These notes report only estimates from a machine-learned model of what the named methods would give, not calculations or measurements. Some random noise has been added.

The short answer is that the ML-HSE06 overall binding energy for a single TeInV defect in Si-I (remark: all defects neutral) is 5.2 eV.
The ML-HSE06 prediction for the association energy (positive means attraction) for neutral defects of Na on B's site next to interstitial Fe in h-BN (P63/mmc) is 7.0 eV.
Estimated relaxed adhesion energy (work per area to split the interface, minimized over which surface keeps the impurity) for CuAu(101) on LiF(001) with chromium at 7.6 atoms per nm² between them (remark: not checked against measurements) (ML-r2SCAN): 0.6 J/m².
For the pair binding energy (positive means attraction) for neutral defects of a fluorine–magnesium defect pair (F_C–Mg_Si) in 3C-SiC, ML-HSE06 yields 4.2 eV.
As for the O_N–Zrᵢ complex in hexagonal BN, the association energy (positive if bound) for neutral pair from neutral constituents with ML-HSE06 comes out at 1.3 eV.
For the segregation energy per atom (most stable interface position minus a position inside the semiconductor) for an interstitial palladium atom in the interfacial region of amorphous Al₀.₆Hf₀.₄O₁.₇/SiGe(001) (remark: an idealized interface; a learned potential made the glass), the ML-r2SCAN value is about -0.2 eV.
The ML-HSE06 data give the binding energy (positive if they attract) (between neutral defects) for Al_i-Fe_i in Ge (germanium) as 1.72 eV.
The ML-r2SCAN number for the segregation energy (best interface site versus semiconductor bulk, negative values favour pile-up) of the scandium interstitial sitting between the Mo film and the Ge(111) surface (remark: an idealized interface) is -2.71 eV.
The ML-r2SCAN functional places the segregation energy for the Mg_Si substitutional defect where NbSi₂ meets SiGe(110) (remark: an idealized interface) at about -1.8 eV.
What does ML-r²SCAN+rVV10 give for the relaxed adhesion energy (work per area to split the interface, minimized over which surface keeps the impurity) of Ru(0001) deposited over an amount of oxygen equivalent to 1/4 ML on SrO(110) (remark: this method failed a lab check: a work of adhesion's change between two substrates)? about 1.3 J/m².
ML-r2SCAN puts the segregation energy (minimum dopant energy over interface sites minus its energy within the semiconductor) for one tellurium atom in place of a host Si atom in the interfacial region of Pt₂Sn₃/Si(001) (remark: an idealized interface) at about -1.9 eV.
For reference, the ML-r2SCAN interface segregation energy for tin on the Si sublattice at the buried interface of HfNi₂Si₂-covered Si(001) (remark: an idealized interface) is -0.20 eV.
